Machine-learning estimates, not calculations

Within estimated r2SCAN+rVV10, Immm Ti3B4(001) on I4/m Nb4N5(100) is found to have a W_sep of 3.01 J m⁻².

tetragonal TiAl3 (112)/orthorhombic Sb2Se3 (100) was studied in estimated r2SCAN+rVV10 (remark: this method failed a lab check: work of separation), where its W_sep equals 1.27 J m⁻².

Within estimated r2SCAN+rVV10, Pm-3m LaSn3(111) on Fd-3m Ge(111) (remark: this method failed a lab check: work of separation) is found to have a W_sep of 1.79 J m⁻².

Fd-3m Ge(110) on P-4m2 AlInAs2(100) [zincblende (110)] was studied in estimated r2SCAN+rVV10, where its W_sep equals 1.98 J m⁻².

cubic TiW (100) [bcc (100)]/orthorhombic CaSO4 (010) was studied in estimated r2SCAN+rVV10 (remark: this method failed a lab check: work of separation), where its W_sep equals 0.82 J m⁻².

Tl (0001) on CaF2 (111) was studied in estimated r2SCAN+rVV10 (remark: this method failed a lab check: a work of adhesion's change between two substrates), where its W_sep equals 0.34 J m⁻².

TaN (11-20) [P-62m]/cubic RbF (100) was studied in estimated r2SCAN+rVV10 (remark: this method failed a lab check: work of separation), where its W_sep equals 0.32 J m⁻².

Within estimated r2SCAN+rVV10, face-centered cubic Au (111)/cubic ScAs (100) is found to have a W_sep of 1.54 J m⁻².